ML estimates for real and hypothetical materials (not simulated directly).

a CdBr2(0001) [4H polytype]/InSbS3(001) stack was studied in ML-r2SCAN+rVV10 (remark: this method failed a lab check), where its work of separation equals 0.2 J/m².
Within ML-r2SCAN+rVV10, a ZrB2(10-11)/ThSe2(001) stack (remark: this method failed a lab check) is found to have a work of separation of 1.5 J/m².
an AgAlS2(101)/Mg(0001) stack was studied in ML-r2SCAN+rVV10 (remark: this method failed a lab check), where its work of separation equals 1.1 J/m².
a Ga2AsP(100) [zincblende (110)]/YPd3(100) stack was studied in ML-r2SCAN+rVV10 (remark: this method failed a lab check), where its work of separation equals 2.6 J/m².
a Hf2N2S(01-11)/TlInS2(0001) stack was studied in ML-r2SCAN+rVV10 (remark: this method failed a lab check), where its work of separation equals 0.3 J/m².
a BaSb2O6(10-12)/MgAg(100) stack was studied in ML-r2SCAN+rVV10 (remark: this method failed a lab check), where its work of separation equals 2.5 J/m².
Within ML-r2SCAN+rVV10, a RuAl(110)/SmSI(0001) stack (remark: this method failed a lab check) is found to have a work of separation of 0.4 J/m².
Within ML-r2SCAN+rVV10, an AgI(111)A/SrCO3(001) stack (remark: this method failed a lab check) is found to have a work of separation of 0.4 J/m².
a Nb2Se(001)/Pd2Si(11-21) stack was studied in ML-r2SCAN+rVV10 (remark: this method failed a lab check), where its work of separation equals 1.6 J/m².
Pm-3m LaPd3(110) on Im-3m W(110), fit 2 was studied in ML-r2SCAN+rVV10 (remark: this method failed a lab check), where its work of separation equals 4.1 J/m².
a NiAl(111)/LiF(100) stack was studied in ML-r2SCAN+rVV10 (remark: this method failed a lab check), where its work of separation equals 0.5 J/m².
Within ML-r2SCAN+rVV10, a Pd3B(001)/TiN(100) stack (remark: this method failed a lab check) is found to have a work of separation of 2.0 J/m².
Within ML-r2SCAN+rVV10, a trigonal GeO2(10-10)/AgAlO2(11-20) stack (remark: this method failed a lab check) is found to have a work of separation of 2.1 J/m².
Within ML-r2SCAN+rVV10, P63/mmc Mg(0001) on Pna21 BiInO3(100) (remark: this method failed a lab check) is found to have a work of separation of 2.0 J/m².
a LiBr(110)/tetragonal BaTiO3(110) stack was studied in ML-r2SCAN+rVV10 (remark: this method failed a lab check), where its work of separation equals 1.2 J/m².
a B6As(01-12)/cubic PbTiO3(110) stack was studied in ML-r2SCAN+rVV10 (remark: this method failed a lab check), where its work of separation equals 2.6 J/m².